{"formula": "Ca3(PO4)2", "sg": "P21/c", "xc": "ML-DFT-r2SCAN", "bulk modulus [GPa]": 73}
{"formula": "Mn2Co10Ir15Ru6O3", "sg": "No. 25", "xc": "ML-DFT-r2SCAN", "bulk modulus [GPa]": 270}
{"formula": "LaNd3Ag4Te4Se4", "sg": "No. 166", "xc": "ML-r2SCAN+rVV10", "bulk modulus [GPa]": 53}
{"formula": "CrV4Se8", "sg": "F-43m", "xc": "ML-DFT-r2SCAN", "bulk modulus [GPa]": 58}